Estimated by a model fitted to DFT

| Formula | Space group | Case | Functional | Remark | Result |
|---|---|---|---|---|---|
| periclase (MgO) | - | Ga atom occupying a Mg site beside Fe substituting for Mg | estimated HSE06 | - | defect-pair binding energy for Fe_Mg(-1) + Ga_Mg(-1) → Fe_Mg–Ga_Mg(-2) 0.01 eV |
| α-quartz SiO2 | P3221 | S_O-Y_Si pair | ML-predicted HSE06 | shallow levels aren't counted | transition level below conduction band (+3/+2) 7.1 eV |
| diamond cubic Si | Fd-3m | Ti at a site normally held by Si with the Si_i defect as its nearest neighbour | ML-predicted HSE06 | shallow levels aren't counted | ε(0/-1) referenced to the valence band edge 1.13 eV |
| In2O3 | - | diffusing C interstitials, q = +2, bixbyite | surrogate r2SCAN | - | migration energy 1.55 eV |
| α-Al2O3 | R-3c | C on Al's site next to Si on O's site | estimated HSE06 | - | binding energy associated with C_Al(-1) + Si_O(-2) → C_Al–Si_O(-3) 3.89 eV |
| monoclinic HfO2 | - | Be on Hf's site next to interstitial Cu | ML-predicted HSE06 | shallow levels aren't counted | transition level for 0/-1 relative to the VBM 3.13 eV |
| h-BN | P63/mmc | vacancy left by a missing N atom directly beside the Ni_i defect | surrogate HSE06 | - | binding energy for E_F pinned at mid-gap 2.31 eV |
| wurtzite GaN | P63mc | substitutional Zr on the Ga sublattice beside B in place of one Ga atom | ML-HSE06 | - | fixed-charge binding energy (q = +1) 0.16 eV |
| 4H-SiC | P63mc | As_Si substitutional defect adjacent to S substituting for C | estimated HSE06 | - | defect-pair binding energy for As_Si(+1) + S_C(0) → As_Si–S_C(+1) 1.05 eV |
| monoclinic ZrO2 | - | nearest-neighbor pair of Na substituting for Zr and a Mg atom occupying a Zr site | estimated HSE06 | - | binding energy with the Fermi level at the conduction band's bottom -0.91 eV |
| wurtzite AlN | - | Mg_Al-N_i complex | ML-predicted HSE06 | shallow levels aren't counted | -2/-4 level relative to the VBM 5.42 eV |
| ceria (CeO2) | - | Te_O-C_i pair | ML-HSE06 | - | binding energy (attraction positive) for Te_O(+4) + C_i(+4) → Te_O–C_i(+8) -1.64 eV |